Machine-learned estimates follow: all values approximate what the named method would give, and none is a calculation or measurement. Some random noise has been added.

For substitutional Cr on the Ge site paired with the Nb interstitial at nearest-neighbour distance in germanium (remark: all defects neutral), we find the estimated HSE06 defect-defect binding energy to be 2.61 eV.
System: the nearest-neighbour configuration of Mg on the Si sublattice and the Re_Si substitutional defect in silicon; functional: estimated HSE06; pair binding strength (energy by which the neutral pair lies below its separate neutral constituents): about 1.19 eV.
Next is the NiGe/Si(110) heterointerface hosting a single Sn atom replacing Si (remark: an idealized interface), where estimated r2SCAN puts the dopant segregation energy at -0.2 eV.
Here the defect binding energy (pair and separate parts all uncharged, positive means bound) for the 1NN complex of an extra Al atom between lattice sites with Ti at a site normally held by Ge in Ge is given by estimated HSE06 as 1.4 eV.
For reference, the estimated HSE06 association energy (energy released on pairing, with all species neutral) for Na occupying one Zn site with Ge occupying one Zn site as its nearest neighbour in crystalline InGaZnO4, with Ga and Zn ordered in rows is about 3.57 eV.
For the segregation energy (best interface site versus semiconductor bulk, negative values favour pile-up) for interstitial Pt at the Ge(001) face beneath a layer of ErSi (remark: an idealized interface), the estimated r2SCAN value is about -2.1 eV.
For the O_i defect placed at the amorphous Ho0.7Si0.3O1.41N0.16-on-Ge(001) interface (remark: an idealized interface; a learned potential made the glass), estimated r2SCAN gives the segregation energy per dopant atom as about -1.0 eV.
In the case of an interface holding B at a coverage of 0.42 ML between TiN(001) and NiGe(210) (MnP structure) (remark: this method has passed no lab check, and failed one on pairs that react), the work of separation after relaxation from estimated r2SCAN+rVV10 is 2.00 J/m².
Checked the estimated HSE06 neutral-pair binding energy for a single Zr interstitial as a nearest neighbour of the Au_i defect in SiGe, ordered as zinc blende (the real alloy is random) and got 1.3 eV.
The value we adopt for the estimated HSE06 pairing energy (isolated neutral defects minus neutral pair, positive if bound) of silicon containing one Mn atom in an interstitial position and the Hf interstitial as nearest neighbours is 1.39 eV.
We report the estimated HSE06 total binding energy (energy released on assembling the neutral cluster from isolated neutral defects) for a vacancy whose nearest neighbours include two Sn and two Sb in Ge (Fd-3m) as about 4.2 eV.
For the interfacial dopant segregation energy for an extra Fe atom between lattice sites at the interface between Re and Si(001) (remark: an idealized interface), the estimated r2SCAN value is -2.3 eV.
